ML-r²SCAN+rVV10 predicts that the (001) surface of Gd3Sc3SiO11 (P-1) has a surface energy of 1.4 J/m².
ML-DFT (r2SCAN) gives the (100) face of CuAsTe (Pnma, orthorhombic) a surface energy of 0.3 J/m².
ML-DFT (r2SCAN) predicts that the (110) face of Ga7Mg16ScAg8Te32 (I-42m, tetragonal) has a surface energy of 0.4 J/m².
ML-r²SCAN+rVV10 gives the (01-1) face of W9Se13S17 (P1, triclinic) a surface energy of 0.4 J/m².
ML-DFT (r2SCAN) gives the (010) face of Ca3Cu5Si6Rh8 (Pmmm, orthorhombic) a surface energy of 1.6 J/m².
ML-DFT (r2SCAN) predicts that the (0001) surface of K2Br2 (P63/mmc) has a surface energy of 0.1 J/m².
ML-DFT (r2SCAN) predicts that the (001) face of VSr6O8 (P4/nmm, tetragonal) has a surface energy of 0.6 J/m².
ML-r²SCAN+rVV10 predicts that the (10-10) face of Cu11Sr2P4 (P3m1, trigonal) has a surface energy of 1.2 J/m².
ML-DFT (r2SCAN) gives the (010) surface of Na2Te4O9 (P-1) a surface energy of 0.3 J/m².
ML-DFT (r2SCAN) gives the (11-2) face of AgHP2O6 (C2/c, monoclinic) a surface energy of 0.4 J/m².
ML-DFT (r2SCAN) gives the (001) face of barium indium oxide (P4/mmm, tetragonal) a surface energy of 0.8 J/m².
ML-DFT-PBEsol predicts that the (11-20) face of NbTiSi (R3m, rhombohedral) has a surface energy of 2.3 J/m².